These calculated values have been blurred a little, so none is exact

monoclinic HfO2 in P21/c, monoclinic, niobium on the hafnium site paired with aluminum on the hafnium site by approximate DFT-HSE06 → binding energy of the complex (positive if bound) for neutral defects 3.55 eV
β-Ga2O3 in C2/m, monoclinic, fluorine on the oxygen site paired with chlorine on the oxygen site by approximate DFT-HSE06 → binding energy of the complex (positive if bound) for Fermi level at the host's own trapped hole's level -0.25 eV
4H-SiC in P63mc, P on C's site next to a vacancy of Si by approximate DFT-HSE06 (remark: P_C–v_Si can rearrange into a lower defect; v_Si can rearrange into a lower defect) → binding energy of the complex (positive if bound) for (P_C-V_Si)^-2 from P_C^+1 + V_Si^-3 3.69 eV
GaN, native nitrogen interstitial paired with silicon on the gallium site by approximate DFT-HSE06 → binding energy of the complex (positive if bound) for (Si_Ga-N_i)^+1 from Si_Ga^+1 + N_i^0 0.61 eV